Task: estimate the ML-r2SCAN+rVV10 result for a-In2O3-SiO2 (47.1 mol% In2O3, balance SiO2) (remark: a learned potential made the glass).
Answer: energy of formation -2.24 eV/atom

Task: estimate the ML-r2SCAN+rVV10 result for a-Si0.93Y0.07O0.36N1.07 (remark: a learned potential made the glass).
Answer: energy of formation -1.54 eV/atom

Task: estimate the ML-r2SCAN+rVV10 result for a-As33Te29Ge27Se11 (remark: a learned potential made the glass).
Answer: energy of formation 0.05 eV/atom

Q: What does ML-r2SCAN+rVV10 give for amorphous Co47Te33Al20 oxide (remark: a learned potential made the glass)?
A: The energy of formation is -1.77 eV/atom.

Q: What does ML-r2SCAN+rVV10 give for a-Si0.52Zr0.37Mg0.11O0.42N0.98 (remark: a learned potential made the glass)?
A: The energy of formation is -1.86 eV/atom.

Q: What does ML-DFT (r2SCAN) give for Fe46B39Co15 metallic glass (remark: a learned potential made the glass)?
A: The energy of formation is -0.04 eV/atom.

Q: What does ML-r2SCAN+rVV10 give for amorphous La2O3/ZrO2-doped Al2O3 (15.4 mol% La2O3 and 7.7 mol% ZrO2) (remark: a learned potential made the glass)?
A: The energy of formation is -3.35 eV/atom.

Task: estimate the ML-r2SCAN+rVV10 result for a-Te59S21In16Se4 (remark: a learned potential made the glass).
Answer: energy of formation -0.13 eV/atom

Task: estimate the ML-r2SCAN+rVV10 result for amorphous Y50B27Ni23 oxide (remark: a learned potential made the glass).
Answer: energy of formation -3.16 eV/atom

Q: What does ML-r2SCAN+rVV10 give for a-Ti53N47 (2.450 g/cc) (remark: a learned potential made the glass)?
A: The energy of formation is -1.59 eV/atom.

Task: estimate the ML-r2SCAN+rVV10 result for a-TiO2-TeO2-WO3-B2O3 (27.5 mol% TeO2, 19.8 mol% WO3 and 9.9 mol% B2O3, balance TiO2) (remark: a learned potential made the glass).
Answer: energy of formation -2.38 eV/atom

Q: What does ML-DFT (r2SCAN) give for amorphous Zr34Ta55Si11 (remark: a learned potential made the glass)?
A: The energy of formation is -0.02 eV/atom.

Q: What does ML-r2SCAN+rVV10 give for a-Se62Te21Ga17 (remark: a learned potential made the glass)?
A: The energy of formation is -0.19 eV/atom.

Task: estimate the ML-DFT (r2SCAN) result for amorphous B49Si44Bi7 (remark: a learned potential made the glass).
Answer: energy of formation 0.23 eV/atom

Task: estimate the ML-r2SCAN+rVV10 result for amorphous Si79Al21 oxynitride with 64% N (remark: a learned potential made the glass).
Answer: energy of formation -1.72 eV/atom

Q: What does ML-r2SCAN+rVV10 give for amorphous Si51Al22Li14B13 oxide (remark: a learned potential made the glass)?
A: The energy of formation is -2.91 eV/atom.

Task: estimate the ML-r2SCAN+rVV10 result for amorphous Si19In61Se20 (remark: a learned potential made the glass).
Answer: energy of formation -0.11 eV/atom

Q: What does ML-r2SCAN+rVV10 give for a-HfO2-La2O3-Al2O3 (16.2 mol% La2O3 and 13.6 mol% Al2O3, balance HfO2) (remark: a learned potential made the glass)?
A: The energy of formation is -3.67 eV/atom.

Q: What does ML-r2SCAN+rVV10 give for a-WO3-GeO2-Na2O (33 mol% GeO2 and 9.9 mol% Na2O, balance WO3) (remark: a learned potential made the glass)?
A: The energy of formation is -2.09 eV/atom.

Q: What does ML-r2SCAN+rVV10 give for a-B71P23Co6 (3.087 g/cc) (remark: a learned potential made the glass)?
A: The energy of formation is 0.21 eV/atom.

Task: estimate the ML-r2SCAN+rVV10 result for a-In2O3-WO3-SnO2 (31.7 mol% WO3 and 24.5 mol% SnO2, balance In2O3) (remark: a learned potential made the glass).
Answer: energy of formation -1.91 eV/atom

Q: What does ML-r2SCAN+rVV10 give for amorphous Al2O3/BaO-doped SiO2 (13.6 mol% Al2O3 and 3.4 mol% BaO) (remark: a learned potential made the glass)?
A: The energy of formation is -3.02 eV/atom.

Q: What does ML-r2SCAN+rVV10 give for a-S38As34Se19Si9 (remark: a learned potential made the glass)?
A: The energy of formation is -0.19 eV/atom.

Q: What does ML-r2SCAN+rVV10 give for a-Hf0.93Si0.04Sn0.03O2 (remark: a learned potential made the glass)?
A: The energy of formation is -3.64 eV/atom.

Q: What does ML-DFT (r2SCAN) give for amorphous Fe74Nb13Ti8Si5 (remark: a learned potential made the glass)?
A: The energy of formation is 0.05 eV/atom.

Q: What does ML-r2SCAN+rVV10 give for a-Zr0.83Ge0.17O2 (remark: a learned potential made the glass)?
A: The energy of formation is -3.34 eV/atom.

Task: estimate the ML-r2SCAN+rVV10 result for a-Si0.31N0.16H0.53 (1.798 g/cc) (remark: a learned potential made the glass).
Answer: energy of formation -0.30 eV/atom

Task: estimate the ML-r2SCAN+rVV10 result for amorphous Al42Ti35Hf23 oxide (remark: a learned potential made the glass).
Answer: energy of formation -3.37 eV/atom

Task: estimate the ML-r2SCAN+rVV10 result for a-HfO2-Al2O3-Nb2O5 (19.1 mol% Al2O3 and 8.3 mol% Nb2O5, balance HfO2) (remark: a learned potential made the glass).
Answer: energy of formation -3.47 eV/atom

Q: What does ML-r2SCAN+rVV10 give for a-SiO2-MgO-GeO2 (35 mol% MgO and 21 mol% GeO2, balance SiO2) (remark: a learned potential made the glass)?
A: The energy of formation is -2.68 eV/atom.

Task: estimate the ML-r2SCAN+rVV10 result for a-Ta2O5-Al2O3 (26 mol% Al2O3, balance Ta2O5) (remark: a learned potential made the glass).
Answer: energy of formation -3.06 eV/atom

Task: estimate the ML-r2SCAN+rVV10 result for a-In2O3-MgO-ZnO-WO3 (32.9 mol% MgO, 23.3 mol% ZnO and 6.8 mol% WO3, balance In2O3) (remark: a learned potential made the glass).
Answer: energy of formation -2.01 eV/atom